Estimates, from a fitted model

# ML-estimated band gap [electronvolts]; ML-estimated thermal conductivity λ [W/(m K)]; ML-estimated bulk modulus [gigapascals]; ML-estimated Young's modulus [GPa]
Rb0.1K0.9Pb2Cl5 (P21/c) | 4.2 0.500 20.1 24.4
Ti0.97Ge0.03S2 | 0.75 5.1 45.0 68
Na2Li2SnS4 | 2.9 1.59 26.8 35.5
PrZn3As3 | 0.32 2.23 65 93
Li2N | 1.6 9.5 51 103
MnAg2SnTe4 | 0.78 0.88 37.8 34.4
MgP2Ag2Se6 | 2.1 0.85 33.8 39.1
Cs6Cu3Br8Cl8 | 1.5 0.61 12.1 13.5
BaTe0.15O0.85 | 3.2 1.54 55 66
Nd2CdO4 | 3.8 2.50 122 125
CsAl2P2H8O12F | 7.2 1.27 35.9 57
AgTe3YZn | 1.1 0.82 37.6 47.7
trigonal Y6Zr2CdS14 (P3) | 1.9 1.11 74 90
B1.8Bi0.2O3 | 4.4 4.07 55 91
CuK0.15Ga0.85Se2 | 1.7 2.11 59 66
Y6Zn4Cd2Sn3Se21 | 1.7 0.91 47.4 56